compound, space group, case, method, remark, result
Pr2MoC2, P42/mnm, -, ML-DFT-r2SCAN, -, modulus of elasticity in shear 67 GPa
2L-YHBr₂, -, -, ML-r2SCAN+rVV10, this method failed a lab check, work of separation 0.195 J/m²
glassy P₂₅Se₇₅, -, -, ML-DFT-r2SCAN, a learned potential made the glass, static relative permittivity 9.9
Cs₃FeMo₄N₃O₁₇, P-1, -, ML-r2SCAN+U, without LO-TO splitting, highest phonon wavenumber at q = 0 (without LO–TO splitting) 1229 cm⁻¹
glassy In₂₂Ge₁₀As₆₈, -, -, ML-r2SCAN+rVV10, a learned potential made the glass, Young's modulus 43.2 GPa
BaNiPu₂N₄, Cmcm, -, ML-DFT-r2SCAN, -, estimated electronic band gap 0.00 eV
Co3(NbO4)2, P21/c, -, ML-DFT-HSE06, -, high-frequency dielectric constant 4.49
amorphous SiO₂/HfO₂ interface modified by an oxide layer of 75 at.% Be and 25 at.% Ho on a cation basis, -, -, ML-DFT-r2SCAN, a learned potential made the glass; this method failed a lab check; the HfO2 is largely crystalline, Vt shift -0.066 V
La₃O₂F₂(0001), R-3m, -, ML-DFT-r2SCAN, -, γ_surf 0.37 J/m²
Cd₂SnTiN₄(210), Pmn2₁, -, ML-DFT-r2SCAN, -, γ_surf 1.32 J/m²
AlₓGa₁₋ₓP (x = 0.375)/AlₓGa₁₋ₓAs (x = 0.6875) interface on a (110) GaP substrate, -, -, ML-HSE06 with spin–orbit coupling, this method failed a lab check, barrier height for electrons going from Al₀.₃₇₅Ga₀.₆₂₅P to Al₀.₆₈₇₅Ga₀.₃₁₂₅As -0.28 eV
HfTe₂(0001) (P-3m1)/KCl(100) (Fm-3m) interface, -, -, ML-r2SCAN+rVV10, this method failed a lab check, work of separation 0.20 J/m²
Se in Cu at 900 K, -, -, ML-DFT-r2SCAN, -, grain-boundary segregation free energy ΔG_seg -0.78 eV
GeN2O4, P21/c, -, ML-DFT-r2SCAN, -, electron effective mass m* 5.4 m0
Hf₁₂Al₃Co₃Ag(001), P2/m, -, ML-DFT-r2SCAN, -, electron work function 3.84 eV
crystalline NiC on amorphous Al2O3, -, -, ML-DFT-r2SCAN, a learned potential made the glass, unrelaxed W_sep 1.24 J/m²
GeSi₅(10-12), P-3m1, from the bulk band edges, ML-DFT-HSE06, -, ionization potential 5.18 eV
Ba₃AsN, P6₃/mmc, -, ML-r2SCAN+rVV10, -, "average LTC at 300 K excluding isotope scattering, from r2SCAN Boltzmann transport calculations 1.33 W m-1 K-1"
K(111) (Im-3m)/TaN(100) (Fm-3m) interface, -, -, ML-r2SCAN+rVV10, this method failed a lab check, work of separation 0.49 J/m²
RbI(100) (Fm-3m)/K₃AuO(110) (Pm-3m) heterostructure, -, -, ML-r2SCAN+rVV10 with HSE06 band edges, -, barrier height for holes going from RbI to K₃AuO -2.71 eV
Ge3Te2S6, I4/mcm, -, ML-DFT-r2SCAN, without LO-TO splitting, highest phonon wavenumber at q = 0 (without LO–TO splitting) 431 cm⁻¹
LaFeO₃, R-3c, "Cl_O, in the growth regime where the defect forms most readily", ML-r2SCAN with HSE06 band edges, further charges may be stable, formation energy with the Fermi level at midgap 2.31 eV
Na₃InGa₂S₆, P2₁, -, ML-DFT-r2SCAN, -, r2SCAN-calculated ε_inf 4.22
Tc2FeBe16, R3m, "neutral Tc vacancy, Tc-rich", ML-DFT-r2SCAN, -, defect formation enthalpy ΔHf 2.81 eV